Predictions of a model fitted to DFT for real and hypothetical materials.

According to ML-r²SCAN+D4, orthorhombic Ba1 Ca1 Mn1 S3 (space group Pnma) has a mean lattice thermal conductivity with one isotope of each element at 300 K by the Boltzmann equation in r2SCAN of 2.2 W/(m K).
At the ML-r²SCAN+rVV10 level, monoclinic Ag1 Se3 Sr1 Y1 (space group P2₁/m) (at 300 kelvin) shows an isotopically pure lattice thermal conductivity of 1.4 W/(m K).
According to ML-r²SCAN+U, N2MnSiO6 (space group R3) (at 300 K) has an isotopically pure lattice thermal conductivity of 6 W/(m K).
According to ML-r²SCAN, rhombohedral As2 O8 Sr3 (space group R-3m) (temperature: 300) has a mean lattice thermal conductivity with one isotope of each element at 300 K by the Boltzmann equation in r2SCAN of 1.4 W/(m K).